A machine-learned model estimated all of the following values to approximate the stated functional; they are not calculations or measurements. Some random noise has been added.

In ML-estimated HSE06, the association energy (energy released on pairing, with all species neutral) associated with a complex of the Co_i defect and substitutional Zr on the Si site at nearest-neighbour separation in Si is 1.3 eV.
The neutral complex binding energy that ML-estimated HSE06 assigns to an interstitial vanadium atom and a substitutional Sn atom side by side in Ge (Fd-3m) is 0.32 eV.
Our ML-estimated HSE06 estimate of the cumulative binding energy for the vacancy-dopant cluster Be2P2V in germanium (remark: all defects neutral) is about 4.6 eV.
Method: ML-estimated HSE06; property: pair dissociation energy (energy needed to split the neutral pair into isolated neutral defects); structure: the first-neighbour pair formed by a single Zn atom replacing Si and Ca occupying one Si site in Si (Fd-3m); value: 2.3 eV.
The value we adopt for the ML-estimated HSE06 pair binding energy (neutral charge states, negative if unbound) of Ga occupying one Si site and a single Mn interstitial side by side in SiGe, ordered as zinc blende (the real alloy is random) is 1.2 eV.
The ML-estimated HSE06 trap binding energy (last interstitial only, all species neutral, positive if trapped) for interstitial Zr added to the Sb2V complex in Si is 2.6 eV.
The short answer is that the ML-estimated HSE06 attachment energy (one extra neutral interstitial joining a neutral cluster, positive if bound) for a complex of one vacancy and one Be on adjoining lattice sites in silicon with one W atom in an interstitial position attached is 3.6 eV.
What does ML-estimated HSE06 give for the pair dissociation energy (energy needed to split the neutral pair into isolated neutral defects) of substitutional Cd on the Si site immediately neighbouring one P atom in place of a host Si atom in SiGe? 1.3 eV.
The value we adopt for the ML-estimated HSE06 pairwise binding energy of the Cu_i defect immediately neighbouring La on the Ge sublattice in SiGe (F-43m) (remark: all defects neutral) is 2.2 eV.
With ML-estimated HSE06, the defect-defect binding energy for one Ta atom in an interstitial position adjacent to the Au_Ge substitutional defect in SiGe (F-43m) (remark: all defects neutral) is 1.8 eV.
Q: What is the ML-estimated HSE06 interstitial binding energy (relative to the existing neutral cluster and a distant neutral interstitial, positive if bound) for an interstitial Au atom bound to a monovacancy with four C substituted in its first shell in germanium? A: 3.9 eV.
Within the ML-estimated HSE06 approximation, the defect-defect binding energy for interstitial Co directly beside Na substituting for Si in silicon (remark: all defects neutral) takes the value 2.77 eV.
